At the ML-DFT-r2SCAN level, melt-quenched amorphous Ge27O21Si27Te25 (remark: a learned potential made the glass) shows a static dielectric constant of 15.1.